Estimated by a model fitted to DFT

crystal, space group, case, method, remark, result
α-quartz silicon(IV) oxide, -, complex of interstitial beryllium and interstitial chromium (Be_i–Cr_i), ML-HSE06, shallow levels aren't counted, transition level ε(2+/+) measured from the VBM 4.13 eV
theta-aluminum(III) oxide, -, complex of an aluminum vacancy and an aluminum vacancy (V_Al–V_Al), estimated HSE06, shallow levels aren't counted, transition level ε(+/0) measured from the VBM 0.58 eV
ZB indium monophosphide, -, complex of an aluminum substitutional on indium and a strontium substitutional on indium (Al_In–Sr_In), ML-predicted HSE06, shallow levels aren't counted, transition level ε(+/-) measured from the VBM 0.11 eV
m-hafnium(IV) oxide, -, complex of a sodium substitutional on hafnium and a strontium substitutional on hafnium (Na_Hf–Sr_Hf), estimated HSE06, shallow levels aren't counted, transition level ε(3-/5-) measured from the VBM 2.54 eV
ordered Hf0.5Zr0.5O2, No. 7, "complex of a nitrogen substitutional on oxygen and a tantalum substitutional on zirconium (N_O–Ta_Zr), an ordered alloy", surrogate HSE06, shallow levels aren't counted, transition level ε(3+/2+) measured from the VBM 1.55 eV
indium gallium zinc oxide (InGaZnO4), No. 10, "complex of a silver substitutional on indium and a manganese substitutional on zinc (Ag_In–Mn_Zn), an ordered alloy", surrogate HSE06, shallow levels aren't counted, transition level ε(+/0) measured from the VBM 0.74 eV
MgO, Fm-3m, vacancy of Mg next to interstitial Cr, estimated HSE06, shallow levels aren't counted, transition level ε(-/2-) measured from the VBM 6.26 eV
4H-SiC, P63mc, "Cl on Si's site next to vanadium (V, which isn't a vacancy) on Si's site", surrogate HSE06, shallow levels aren't counted, transition level ε(3+/2+) measured from the VBM 0.36 eV
diamond cubic elemental silicon, No. 227, complex of interstitial copper and interstitial hydrogen (Cu_i–H_i), surrogate HSE06, shallow levels aren't counted, transition level ε(2+/0) measured from the VBM 0.04 eV
wurtzite GaN, P63mc, As on N's site next to Hf on Ga's site, ML-estimated HSE06, shallow levels aren't counted, transition level ε(2+/+) measured from the VBM 0.04 eV
zinc-blende ZnTe, -, complex of a nitrogen substitutional on tellurium and a tin substitutional on zinc (N_Te–Sn_Zn), ML-predicted HSE06, shallow levels aren't counted, transition level ε(+/-) measured from the VBM 1.22 eV
h-boron nitride, No. 194, complex of an indium substitutional on boron and interstitial manganese (In_B–Mn_i), ML-estimated HSE06, shallow levels aren't counted, transition level ε(2+/+) measured from the VBM 1.61 eV
wurtzite ZnO, P63mc, P on Zn's site next to interstitial H, estimated HSE06, shallow levels aren't counted, transition level ε(4+/2+) measured from the VBM 1.18 eV
rhombohedral lanthanum aluminium oxide, No. 167, complex of a tin substitutional on aluminum and interstitial vanadium, estimated HSE06, shallow levels aren't counted, transition level ε(2+/+) measured from the VBM 4.09 eV
bixbyite diindium trioxide, No. 206, complex of a fluorine substitutional on oxygen and a strontium substitutional on indium (F_O–Sr_In), surrogate HSE06, shallow levels aren't counted, transition level ε(+/0) measured from the VBM 0.33 eV
monoclinic ZrO2, P21/c, S on O's site next to Y on Zr's site, estimated HSE06, shallow levels aren't counted, transition level ε(+/-) measured from the VBM 2.18 eV
ZB gallium monoarsenide, -, complex of a barium substitutional on gallium and a gallium vacancy (Ba_Ga–V_Ga), ML-HSE06, shallow levels aren't counted, transition level ε(3-/4-) measured from the VBM 1.32 eV
rutile tin(IV) oxide, No. 136, complex of a tantalum substitutional on tin and interstitial copper (Ta_Sn–Cu_i), estimated HSE06, shallow levels aren't counted, transition level ε(3+/2+) measured from the VBM 1.1 eV
β-gallium sesquioxide, No. 12, complex of a gallium self-interstitial and a gallium self-interstitial (Ga_i–Ga_i), ML-HSE06, shallow levels aren't counted, transition level ε(2+/0) measured from the VBM 4.02 eV
A-lanthanum sesquioxide, -, complex of interstitial carbon and an oxygen self-interstitial (C_i–O_i), estimated HSE06, shallow levels aren't counted, transition level ε(4+/2+) measured from the VBM 1.37 eV
rutile (titanium(IV) oxide), -, complex of a bromine substitutional on oxygen and interstitial manganese (Br_O–Mn_i), estimated HSE06, shallow levels aren't counted, transition level ε(5+/4+) measured from the VBM 1.04 eV
wurtzite aluminium nitride, No. 186, complex of an arsenic substitutional on nitrogen and a nitrogen self-interstitial (As_N–N_i), ML-HSE06, shallow levels aren't counted, transition level ε(-/3-) measured from the VBM 4.95 eV
diamond-cubic Ge, Fd-3m, S on Ge's site next to interstitial Li, estimated HSE06, shallow levels aren't counted, transition level ε(+/-) measured from the VBM 0.73 eV
α-tin(II) oxide, No. 129, complex of a nitrogen substitutional on oxygen and a phosphorus substitutional on tin (N_O–P_Sn), surrogate HSE06, shallow levels aren't counted, transition level ε(2+/0) measured from the VBM 0.09 eV
C-type yttrium sesquioxide, -, complex of a sodium substitutional on yttrium and interstitial hydrogen (Na_Y–H_i), surrogate HSE06, shallow levels aren't counted, transition level ε(-/3-) measured from the VBM 4.26 eV
hafnium(IV) silicate (HfSiO4), No. 141, complex of an aluminum substitutional on silicon and an iron substitutional on silicon (Al_Si–Fe_Si), estimated HSE06, shallow levels aren't counted, transition level ε(0/-) measured from the VBM 1.48 eV